A machine-learned model estimated all of the following values to approximate the stated functional; they are not calculations or measurements. Some random noise has been added.

Note on Cu(111) bonded to β-YF3-type YF3(010) with 9.0 atoms/nm² of C in between (remark: this method failed a lab check: a work of adhesion's change between two substrates): separation energy per unit area (after relaxation, impurity kept on the side that minimizes the energy) with ML-r2SCAN+rVV10 is 0.2 J/m².
Q: What is the ML-r2SCAN work of separation for Pd(001) on wolframite-type InTaO4(-111) with Cl at 7.0 atoms per nm² between them (remark: not checked against measurements)? A: 0.10 J/m2.
For reference, the ML-r2SCAN+rVV10 work of adhesion (energy per area to part the interface into relaxed surfaces, leaving the impurity where the energy is lower) for the Au(111)-on-VSi2(0001) (C40 structure) interface carrying F at a coverage of 0.86 ML (remark: this method has passed no lab check, and failed one on pairs that react) is about 0.47 J/m2.
Estimated impurity-modified work of separation for the Mg(0001)/YOF(0001) (rhombohedral oxyfluoride structure) boundary decorated with 5.8e14 atoms/cm² of S (remark: not checked against measurements) (ML-r2SCAN): 0.6 J/m2.
The ML-r2SCAN+rVV10 work of separation after relaxation for TiN(001) on monazite-type LaPO4(010) with 1.3e15 Si atoms per square centimetre between them (remark: this method failed a lab check: a work of adhesion's change between two substrates) is 0.6 J/m2.
If ML-r2SCAN+rVV10 is used for a film of Pt(111) on andalusite-type Al2SiO5(101) with 5.3 atoms/nm² of Al at the interface (remark: this method failed a lab check: a work of adhesion's change between two substrates), the resulting relaxed interfacial work of separation is about 1.6 J/m2.
For the relaxed work of separation (impurity left on the energetically preferred surface) of a film of RuAl(110) on W2C(111) (ζ-Fe2N structure) with 6.8e14 O atoms per square centimetre at the interface (remark: this method has passed no lab check, and failed one on pairs that react), ML-r2SCAN+rVV10 yields about 2.5 J/m².
Turning to In(101) on MnP-type NiSi(011) with an amount of Al equivalent to 3/4 ML between them (remark: not checked against measurements), the ML-r2SCAN relaxed adhesion energy (work per area to split the interface, minimized over which surface keeps the impurity) amounts to 1.21 J/m2.
Modelling the Au(001)/Si-ended CoSi(111) (FeSi structure) boundary decorated with H at a coverage of 1 ML (remark: this method has passed no lab check, and failed one on pairs that react) with ML-r2SCAN+rVV10, one finds that the film-substrate work of separation (including relaxation, with the impurity remaining on the surface where it is more stable) is 1.3 J/m².
Within ML-r2SCAN+rVV10, the separation energy per unit area (after relaxation, impurity kept on the side that minimizes the energy) for Pt(111) on VN(001) (rock salt structure) with 3.3e14 atoms/cm² of F between them (remark: this method has passed no lab check, and failed one on pairs that react) comes to 0.82 J/m².
Result for the Sb(0001)/B-ended ZrB2(0001) (aluminium diboride structure) interface after the addition of 1.3e15 Cr atoms per square centimetre (remark: this method has passed no lab check, and failed one on pairs that react), ML-r2SCAN+rVV10 level, relaxed separation work (lower of the values for leaving the impurity on the film or on the substrate): about 3.0 J/m².
The value we adopt for the ML-r2SCAN+rVV10 interfacial work of separation of W(110) on ZrO2(101) (tetragonal zirconia structure) with 0.40 ML of Cl between them (remark: this method failed a lab check: a work of adhesion's change between two substrates) is 0.44 J/m².
The ML-r2SCAN value of the work of separation for the Ru(0001)/C-ended WC(0001) (tungsten carbide structure) junction incorporating a sheet density of 5.5e14 H atoms per cm² (remark: not checked against measurements) is 3.90 J/m2.
